Estimates for ideal, clean interfaces

KBr (110) with a Ga (010) overlayer by ML-r2SCAN+rVV10 (remark: this method failed a lab check: a work of adhesion's change between two substrates) -> ideal work of separation 0.4 J/m²
Im-3m W(110) on Fm-3m ScB12(110) by ML-r2SCAN+rVV10 -> ideal work of separation 4.76 J/m²
I-42m Cu2CdSnTe4(001) on I4/mmm Cs2HgO2(001) by ML-r2SCAN+rVV10 -> ideal work of separation 0.26 J/m²
SrTiO3 (100) on DyCl3 (001) by ML-r2SCAN+rVV10 -> ideal work of separation 0.39 J/m²
P-43m Cu3NbS4(110) on Fm-3m NaCl(100) by ML-r2SCAN+rVV10 -> ideal work of separation 0.4 J/m²
cubic C (110) on RbLaO2 (10-14) by ML-r2SCAN+rVV10 -> ideal work of separation 1.02 J/m²
P63/mmc TlInS2(0001) on P41212 SiO2(100) by ML-r2SCAN+rVV10 -> ideal work of separation 1.01 J/m²
PrMg (111) on monoclinic MoO2 (100) by ML-r2SCAN+rVV10 -> ideal work of separation 3.32 J/m²
LaScO3 (100) with a Ba (110) overlayer by ML-r2SCAN+rVV10 (remark: this method failed a lab check: a work of adhesion's change between two substrates) -> ideal work of separation 0.84 J/m²
ZrMo2 (110) on NaCl (110) by ML-r2SCAN+rVV10 (remark: this method failed a lab check: work of separation) -> ideal work of separation 0.89 J/m²
Sn (101) on PbI2 (0001) [4H polytype] by ML-r2SCAN+rVV10 (remark: this method failed a lab check: work of separation) -> ideal work of separation 0.25 J/m²
MoN (10-10) on Ta2B (001) by ML-r2SCAN+rVV10 -> ideal work of separation 5.04 J/m²
hexagonal ZnS (0001)A on ZrMo2O8 (20-1) by ML-r2SCAN+rVV10 -> ideal work of separation 1.27 J/m²
Ni3B (010) on ZrN (100) by ML-r2SCAN+rVV10 -> ideal work of separation 3.59 J/m²
YAg (110) on Sb2Te3 (0001) by ML-r2SCAN+rVV10 (remark: this method failed a lab check: work of separation) -> ideal work of separation 1.48 J/m²
Cu2ZnGeS4 (110) on ferroelectric orthorhombic HfO2 (210) by ML-r2SCAN+rVV10 -> ideal work of separation 0.78 J/m²
TaIr3 (111) on Si (100) by ML-r2SCAN+rVV10 (remark: this method failed a lab check: work of separation) -> ideal work of separation 3.65 J/m²
cubic TaN (100) on CaCd2P2 (0001) by ML-r2SCAN+rVV10 (remark: this method failed a lab check: work of separation) -> ideal work of separation 0.97 J/m²
YbIn (100) on Sr2Sn (100) by ML-r2SCAN+rVV10 (remark: this method failed a lab check: work of separation) -> ideal work of separation 1.65 J/m²
Ir (111) on LiPd (10-10) by ML-r2SCAN+rVV10 -> ideal work of separation 3.77 J/m²
NbGe2 (10-11) on monoclinic ZrO2 (110) by ML-r2SCAN+rVV10 (remark: this method failed a lab check: work of separation) -> ideal work of separation 1.23 J/m²
VC (001) with a Ce (001) overlayer by ML-r2SCAN+rVV10 (remark: this method has passed no lab check, and failed one on pairs that react) -> ideal work of separation 2.75 J/m²
Li-terminated LiAlO2 (101) with a Sc (0001) overlayer by ML-r2SCAN+rVV10 (remark: this method failed a lab check: a work of adhesion's change between two substrates) -> ideal work of separation 1.26 J/m²
InGaO3 (0001) on PtF4 (110) by ML-r2SCAN+rVV10 -> ideal work of separation 1.73 J/m²
Ag (111) on tetragonal MoO2 (001) by ML-r2SCAN+rVV10 -> ideal work of separation 1.29 J/m²
CoGa3 (100) on TaN (10-10) (P-6m2) by ML-r2SCAN+rVV10 -> ideal work of separation 1.75 J/m²
LaPt2 (100) on AuSn (10-10) by ML-r2SCAN+rVV10 -> ideal work of separation 2.44 J/m²
Zn (0001) on SrGeTeO6 (11-20) by ML-r2SCAN+rVV10 (remark: this method failed a lab check: work of separation) -> ideal work of separation 1.51 J/m²
SrMg (100) on SiS2 (010) by ML-r2SCAN+rVV10 (remark: this method failed a lab check: work of separation) -> ideal work of separation 0.49 J/m²
Ti2AlC (0001) on LuRh2 (110) by ML-r2SCAN+rVV10 -> ideal work of separation 4.68 J/m²
NiAl (110) on BaBiO3 (111) by ML-r2SCAN+rVV10 (remark: this method failed a lab check: work of separation) -> ideal work of separation 2.91 J/m²
Pd7Se4 (010) on ThIr5 (10-10) by ML-r2SCAN+rVV10 -> ideal work of separation 3.14 J/m²